non-crystalline Si₀.₅Sr₀.₃₉B₀.₁₁O₁.₅₅₅ by ML-r2SCAN with HSE06's shift (remark: a learned potential made the glass; this method failed a lab check) -> estimated Tauc optical gap 6.18 eV
hexagonal La₃NiAlO₇ (P6₃, hexagonal) by ML-r2SCAN (remark: without LO-TO splitting) -> highest optical phonon frequency at Γ 790 cm⁻¹